Estimated by a model fitted to DFT

compound	space group	system	functional	remark	result
sphalerite-type CdTe	-	Cu_Cd-Ni_i pair	ML-estimated HSE06	-	pair binding energy (Cu_Cd(-1) + Ni_i(0) → Cu_Cd–Ni_i(-1)) 0.21 eV
monoclinic ZrO2	P21/c	interstitial Co next to interstitial Na	ML-predicted HSE06	-	binding energy (positive if they attract) (Fermi level at the conduction band's bottom) 0.32 eV
CuAu-I ordered InGaAs2	-	As vacancy next to a Fe atom at an interstitial site, an ordered alloy	ML-HSE06	-	energy lowering upon pairing, v_As(+1) + Fe_i(+1) → v_As–Fe_i(+2) 0.31 eV
α-Al2O3	R-3c	nearest-neighbor pair of a tin atom occupying an aluminum site and chlorine substituting for oxygen	ML-predicted HSE06	-	binding energy with the Fermi level at the conduction band's bottom 1.06 eV
bromellite (BeO)	-	Li on Be's site next to W on Be's site	estimated HSE06	-	binding energy of the -2 complex -0.3 eV
Sc2O3	Ia-3	migration of interstitial Hf, bixbyite, charge +4	ML-r2SCAN	-	long-range migration barrier 2.32 eV
La2O3	P-3m1	interstitial Cu atom carrying total charge 0, hexagonal	ML-predicted r2SCAN	-	migration barrier 0.51 eV
monoclinic HfO2	-	Cd_Hf-Y_Hf pair	ML-estimated HSE06	shallow levels aren't counted	0/-1 ionization level above the VBM 0.8 eV
wurtzite ZnO	-	single H interstitial next to Mo on the Zn sublattice	ML-predicted HSE06	-	energy released by the reaction Mo_Zn(+2) + H_i(+1) → Mo_Zn–H_i(+3) -1 eV
GeO2	-	+5 state of the interstitial As atom, α-quartz	ML-estimated r2SCAN	-	activation energy for migration 1.15 eV
wurtzite GaN	P63mc	substitutional Ca on the Ga sublattice next to a Ge atom occupying a Ga site	ML-HSE06	shallow levels aren't counted	(+1/0) level measured from the valence band maximum 0.18 eV
crystalline InGaZnO4, with Ga and Zn ordered in rows	-	Al replacing an In atom next to a Si_Zn substitution	ML-predicted HSE06	-	fixed-charge binding energy (q = +2) 0.04 eV
fluorite CaF2	-	Ag_Ca-Cu_i complex	ML-HSE06	-	energy lowering upon pairing, Ag_Ca(-1) + Cu_i(0) → Ag_Ca–Cu_i(-1) 0.88 eV
w-AlN	-	C on N's site next to Mn on Al's site	surrogate HSE06	-	Fermi-level-dependent binding energy at the conduction band's bottom -0.81 eV
rutile (TiO2)	-	C substituting for Ti paired with substitutional Hf on the Ti sublattice	surrogate HSE06	-	complex binding energy for total charge 0 0.12 eV
zinc-blende GaAs	-	extra Co atom between lattice sites as a nearest neighbour of a single Co interstitial	surrogate HSE06	-	energy released by the reaction Co_i(+1) + Co_i(+1) + 2 e⁻ → Co_i–Co_i(0) -0.04 eV
bixbyite In2O3	Ia-3	P on In's site next to interstitial H	estimated HSE06	-	binding energy in the neutral charge state 1.13 eV
diamond	-	Bi on C's site next to S on C's site	ML-predicted HSE06	shallow levels aren't counted	E(+3/+1) − E_VBM 0.45 eV
bixbyite Y2O3	-	substitutional Zr on the Y sublattice beside a Fe atom occupying an Y site	ML-predicted HSE06	shallow levels aren't counted	transition level above valence band (+3/+2) 0.27 eV
HfZrO4	Pc	K-on-Zr substitution as a nearest neighbour of P at a site normally held by Zr, an ordered alloy	ML-predicted HSE06	shallow levels aren't counted	thermodynamic 0/-2 level above the valence band 1.8 eV
cubic Cu2O	Pn-3m, no. 224	interstitial vanadium diffusion, cuprite, net charge +4	estimated r2SCAN	-	migration barrier 0.81 eV
α-quartz SiO2	-	complex of a single Si vacancy and an extra F atom between lattice sites at nearest-neighbour separation	surrogate HSE06	shallow levels aren't counted	position of the 0/-1 level above the VBM 2.59 eV
MgO	Fm-3m	nearest-neighbor pair of a Cr_i interstitial and Sn replacing a Mg atom	estimated HSE06	-	binding energy of the complex formed via Sn_Mg(+1) + Cr_i(+1) → Sn_Mg–Cr_i(+2) 0.21 eV
2H-MoS2	P6_3/mmc	pair made of a copper-on-molybdenum substitution and vanadium in an interstitial position	estimated HSE	-	binding energy (positive if they attract) (Fermi level at mid-gap) 2.42 eV